{"compound": "bilayer TaNi2TeSe", "method": "ML-r2SCAN+rVV10", "remark": "this method failed a lab check", "work of separation [J/m²]": 0.366}
{"compound": "ThS₃ in bilayer form", "method": "ML-r2SCAN+rVV10", "remark": "this method failed a lab check", "work of separation [J/m²]": 0.279}
{"compound": "WAg₂Se₄ in bilayer form", "method": "ML-r2SCAN+rVV10", "remark": "this method failed a lab check", "work of separation [J/m²]": 0.280}
{"compound": "NbZr₂S₃ in bilayer form", "method": "ML-r2SCAN+rVV10", "remark": "this method failed a lab check", "work of separation [J/m²]": 0.461}
{"compound": "InBr₂ in bilayer form", "method": "ML-r2SCAN+rVV10", "remark": "this method failed a lab check", "work of separation [J/m²]": 0.185}
{"compound": "CrGeTe₃ in bilayer form", "method": "ML-r2SCAN+rVV10", "remark": "this method failed a lab check", "work of separation [J/m²]": 0.286}
{"compound": "LuHCl in bilayer form", "method": "ML-r2SCAN+rVV10", "remark": "this method failed a lab check", "work of separation [J/m²]": 0.236}
{"compound": "bilayer TiTe5", "method": "ML-r2SCAN+rVV10", "remark": "this method failed a lab check", "work of separation [J/m²]": 0.291}
{"compound": "HfSe₂Br₂ in bilayer form", "method": "ML-r2SCAN+rVV10", "remark": "this method failed a lab check", "work of separation [J/m²]": 0.230}
{"compound": "AlSBr in bilayer form", "method": "ML-r2SCAN+rVV10", "remark": "this method failed a lab check", "work of separation [J/m²]": 0.190}
{"compound": "Th₂AgTe₄ in bilayer form", "method": "ML-r2SCAN+rVV10", "remark": "this method failed a lab check", "work of separation [J/m²]": 0.303}
{"compound": "SiS₃ in bilayer form", "method": "ML-r2SCAN+rVV10", "remark": "this method failed a lab check", "work of separation [J/m²]": 0.232}
{"compound": "TiTaTe₄ in bilayer form", "method": "ML-r2SCAN+rVV10", "remark": "this method failed a lab check", "work of separation [J/m²]": 0.362}
{"compound": "TiTeSe in bilayer form", "method": "ML-r2SCAN+rVV10", "remark": "this method failed a lab check", "work of separation [J/m²]": 0.331}
{"compound": "TaFeSe₃ in bilayer form", "method": "ML-r2SCAN+rVV10", "remark": "this method failed a lab check", "work of separation [J/m²]": 0.315}
{"compound": "bilayer NiC2N2Se2", "method": "ML-r2SCAN+rVV10", "remark": "this method failed a lab check", "work of separation [J/m²]": 0.231}
{"compound": "Bi₂TeS₂ in bilayer form", "method": "ML-r2SCAN+rVV10", "remark": "this method failed a lab check", "work of separation [J/m²]": 0.278}
{"compound": "SiSb₂ in bilayer form", "method": "ML-r2SCAN+rVV10", "remark": "this method failed a lab check", "work of separation [J/m²]": 0.321}
{"compound": "bilayer MgAsTe3", "method": "ML-r2SCAN+rVV10", "remark": "this method failed a lab check", "work of separation [J/m²]": 0.279}
{"compound": "bilayer Nb2SiTe4", "method": "ML-r2SCAN+rVV10", "remark": "this method failed a lab check", "work of separation [J/m²]": 0.327}
{"compound": "Ta₂CrS₆ in bilayer form", "method": "ML-r2SCAN+rVV10", "remark": "this method failed a lab check", "work of separation [J/m²]": 0.335}
{"compound": "SbCoTe₃ in bilayer form", "method": "ML-r2SCAN+rVV10", "remark": "this method failed a lab check", "work of separation [J/m²]": 0.438}
{"compound": "bilayer IrCrTe4", "method": "ML-r2SCAN+rVV10", "remark": "this method failed a lab check", "work of separation [J/m²]": 0.552}
{"compound": "PbBi₂Se₄ in bilayer form", "method": "ML-r2SCAN+rVV10", "remark": "this method failed a lab check", "work of separation [J/m²]": 0.294}
{"compound": "CsZn₃H₃O₃ in bilayer form", "method": "ML-r2SCAN+rVV10", "remark": "this method failed a lab check", "work of separation [J/m²]": 0.387}
{"compound": "Pt₂NaS₃ in bilayer form", "method": "ML-r2SCAN+rVV10", "remark": "this method failed a lab check", "work of separation [J/m²]": 0.422}
{"compound": "BiSbTe₃ in bilayer form", "method": "ML-r2SCAN+rVV10", "remark": "this method failed a lab check", "work of separation [J/m²]": 0.308}
{"compound": "GeCl₂S₄ in bilayer form", "method": "ML-r2SCAN+rVV10", "remark": "this method failed a lab check", "work of separation [J/m²]": 0.208}
{"compound": "Bi₂Te₃ in bilayer form", "method": "ML-r2SCAN+rVV10", "remark": "this method failed a lab check", "work of separation [J/m²]": 0.301}
{"compound": "two-layer 1T′-WS₂", "method": "ML-r2SCAN+rVV10", "remark": "this method failed a lab check", "work of separation [J/m²]": 0.344}
{"compound": "NbRuSe₄ in bilayer form", "method": "ML-r2SCAN+rVV10", "remark": "this method failed a lab check", "work of separation [J/m²]": 0.371}
{"compound": "NiI₂ in bilayer form", "method": "ML-r2SCAN+rVV10", "remark": "this method failed a lab check", "work of separation [J/m²]": 0.228}